Neural-network predictions for known or invented materials.

Ba2CaAu2 (space group I4/mmm); ML-r²SCAN; plasmonic figure of merit −ε′/ε″ at 633 nm: 1.21
YNi2GaSi (space group P21/m); ML-r²SCAN; average elastic wave velocity v_m: 3.14 km s⁻¹
zinc oxide (0001) covered by YIr2; ML-r2SCAN with HSE06 band edges (remark: this method failed a lab check); hole injection barrier: 2.94 eV
AlZnFe3IrRh5 (space group Pm); ML-r²SCAN; worst-axis ρ_0λ: 27.6 ×10⁻¹⁶ Ω m²
CdSi4HgH12S8 (space group P-1); ML-r2SCAN+rVV10; E(VB) − E(VB−1): 0.040 eV
NbS2Br2 (space group C2/m), at 300 K; ML-r2SCAN+rVV10; 50% thermal conductivity accumulation frequency: 42.7 1/cm
Sr2SiSe4 (space group Cm); ML-r2SCAN+rVV10 and r2SCAN; wavenumber ν̃ of the most intense IR line: 393 1/cm
IrAsS (space group P213); ML-r²SCAN; cohesive energy E_c: 5.03 eV per atom
PtP4 (space group C2/m); ML-r²SCAN; cohesive energy E_c: 4.16 eV per atom
Ba2HfZrN4 (space group P4mm); ML-r²SCAN; integrated IR intensity (strongest peak): 5456 km/mol
MoSi3 (space group P42/mnm); ML-r²SCAN; absorption cross section per particle volume (C_abs/V) for a small sphere immersed in water, 700 to 1350 nm: 3.07 μm²/μm³
HfMnNiZn5 (space group I4mm); ML-r²SCAN; rms band velocity at the Fermi level: 4.51 ×10⁵ m/s
Ba2GdSbO6 (space group Fm-3m); ML-r²SCAN; mean atomic volume: 15.4 A^3/atom
Sr3Sc2S6 (space group P63/mmc); ML-r2SCAN shifted to the HSE06 gap; refractive index for 589 nm light polarised normal to the c axis: 2.43
MnNi2Ge2MoP10 (space group Cm); ML-r²SCAN; unscreened intraband plasma energy: 1.52 eV
ScPd5As (space group P4/mmm); ML-r²SCAN (remark: probably metallic, and in good metals electrons carry most of the heat); κ_L,min: 0.87 W/m·K
ScIrPdIn (space group F-43m); ML-r²SCAN; interband ε_2 at 1.25 eV: 16.4
Ga2BeBr8 (space group C2/m); ML-r2SCAN + spin-orbit coupling; r2SCAN+SOC band gap: 3.26 eV
CrVW2O6 (space group R3); ML-r2SCAN+U; single-crystal elastic constant C33: 287 GPa
BaGeSi3O9 (space group P-6c2), at 300 K; ML-r²SCAN; four-phonon share of heat-carrying phonon scattering in per cent: 7.4
Ta2Ga3 (space group Cmcm), (010)-oriented surface; ML-r²SCAN; direction-averaged surface stress (tensile positive): 3.43 N/m
PrPd2O4 (space group I41/a); ML-r²SCAN; spectral reflectance R(λ) at 650 nm: 13.7 %
Ca6La5AlNi27Sn3Rh4 (space group P-4m2); ML-r²SCAN; single-crystal elastic constant C33: 174 GPa
Ag9Ge2O8(SbO3) (space group P1); ML-r2SCAN shifted to the HSE06 gap; index of refraction n for 589 nm light: 2.39